Machine-learning estimates, not calculations

compound & symmetry & system & functional & remark & result \\
\hline
ZnO & - & K substituting Zn and migrating via a Zn vacancy with charge -3, wurtzite & ML-r2SCAN & - & migration barrier 1.51 eV \\
zinc-blende ZnSe & F-43m & C atom at an interstitial site paired with a Li interstitial & ML-predicted HSE06 & shallow levels aren't counted & 0/-1 transition level relative to the CBM (downward) 0.06 eV \\
HfSiO4 & I41/amd & Ru interstitial with charge +4, zircon-type & ML-predicted r2SCAN & - & hopping barrier for long-range diffusion 1.43 eV \\
ZnTe & F-43m & vacancy-mediated Fe_Zn (V_Zn partner) in the -2 charge state, zinc-blende & ML-estimated r2SCAN & - & diffusion barrier 1.22 eV \\
Si & Fd-3m & interstitial N carrying total charge 0, diamond-cubic & ML-estimated r2SCAN & - & activation energy for migration 1.09 eV \\
alpha-quartz GeO2 & P3121 & N on O's site next to interstitial Li & ML-HSE06 & shallow levels aren't counted & energy of the +2/+1 transition above the valence band top 0.44 eV \\
beta-Ga2O3 & - & C at a site normally held by O next to an extra C atom between lattice sites & ML-HSE06 & - & complex binding energy for total charge +4 0.56 eV \\
α-quartz SiO2 & - & Lu on the Si sublattice and the F interstitial on neighbouring sites & surrogate HSE06 & - & binding energy of the neutral pair 1.63 eV \\
diamond & - & Sc_int^+3 & ML-r2SCAN & - & migration energy 2.33 eV \\
monoclinic ZrO2 & - & W on Zr's site next to interstitial Li & ML-HSE06 & shallow levels aren't counted & transition level above valence band (+2/+1) 3.32 eV \\
bulk 2H-WS2 & - & 1NN complex of Fe substituting for W with a single Nb atom replacing W & ML-estimated HSE06 & - & binding energy with the Fermi level at mid-gap -0.07 eV \\
SiC & F-43m & interstitially diffusing Co in the +2 charge state, 3C & ML-predicted r2SCAN & - & migration barrier 2.43 eV \\
h-BN & P63/mmc & single Sr atom replacing B with S on the N sublattice as its nearest neighbour & ML-HSE06 & - & pair binding energy at total charge -1 2.48 eV \\
monoclinic HfO2 & P21/c & vacancy of Hf next to interstitial Ni & surrogate HSE06 & - & binding energy of the pair in charge state +2 2.57 eV \\
cubic GaAs & - & complex of Al on the Ga site and O on the As site & ML-estimated HSE06 & - & binding energy (positive if they attract) (between neutral defects) 0.45 eV \\
diamond-cubic Ge & Fd-3m & aluminum on the germanium site next to interstitial beryllium & ML-HSE06 & shallow levels aren't counted & +1/-1 charge-state transition energy above the VBM 0.66 eV \\
GaSb & - & vacancy-assisted P on Ga sites (with V_Ga) with charge +1, zinc-blende & ML-predicted HSE06 & - & rate-limiting migration barrier 2.18 eV \\
sinoite (Si2N2O) & - & In occupying one Si site and substitutional Re on the Si site on neighbouring sites & ML-predicted HSE06 & - & fixed-charge binding energy for In_Si(-1) + Re_Si(+1) → In_Si–Re_Si(0) 0.9 eV \\
bixbyite In2O3 & - & B on In's site next to Mo on In's site & ML-predicted HSE06 & - & charge-conserving binding energy for B_In(0) + Mo_In(+2) → B_In–Mo_In(+2) 0.46 eV \\
cubic Y2O3 & Ia-3 & Al on the Y site paired with Sc on the Y site & ML-estimated HSE06 & - & defect-pair binding energy for Al_Y(-1) + Sc_Y(-1) → Al_Y–Sc_Y(-2) 0.14 eV \\
periclase (MgO) & - & missing O atom beside Te at an O site & ML-predicted HSE06 & - & charge-neutral pair binding energy 0.76 eV \\
InGaZnO4 & P2/m & Be on Ga's site next to Hf on Zn's site, an ordered alloy & surrogate HSE06 & - & reaction energy gain for Be_Ga(0) + Hf_Zn(+2) → Be_Ga–Hf_Zn(+2) 0.18 eV \\
cubic BAs & F-43m & Fe_i interstitial beside As replacing a B atom & estimated HSE06 & shallow levels aren't counted & transition level above valence band (+2/+1) 0.75 eV \\
zinc-blende GaP & - & O substituting P and migrating via a P vacancy in charge state 0 & surrogate r2SCAN & - & diffusion barrier 2.75 eV \\